CuO₆PtZnZr in Cmmm by ML-r2SCANh → predicted energy gap 2.1 eV
V in P63/mmc, dilute N solute by ML-r2SCAN meta-GGA → ΔH_sol (elemental solute reference) -1.7 eV
amorphous Sc2Zr2O7 on monolayer MoTe2 by ML-r2SCAN with hybrid band edges (remark: a learned potential made the glass; this method failed a lab check) → conduction-band offset (Sc₂Zr₂O₇ minus MoTe₂) 1.8 eV
Zr2Fe12P7 in P-6, (0001) surface by ML-GGA-PBEsol → surface energy σ 2.7 J/m2
Hf₄N₂SZn in P-6m2, (11-20) surface by ML-r2SCAN meta-GGA → ΔE_N* (r2SCAN) -2.5 eV
Pr in Fm-3m, dilute Ag solute by ML-r2SCAN meta-GGA → ΔH_sol (elemental solute reference) 0.0 eV
CsLuO₈Se₂ in P-3 by ML-r2SCAN meta-GGA → modulus of rigidity (G) 15 GPa
Ca₂Li₆O₆Pb in P-3m1 by ML-r2SCAN meta-GGA → static k value 20
film of tetragonal NbAs(101) on orthorhombic CdP₂(010) by ML-r2SCAN+rVV10 (remark: this method failed a lab check) → separation work 1.6 J/m2
O₁₂Si₄SnZr₃ in P2₁/m by ML-r2SCANh → static k value 12
CaTi4Cu3Te3O18 in P-1 by ML-r2SCAN meta-GGA → average linear thermal expansion coefficient at room temperature 9 ppm/°C
RbBi(CO3)2 in P21, O vacancy by ML-r2SCAN with HSE06 band edges (remark: further charges may be stable) → E(+/0) - E_VBM 2.6 eV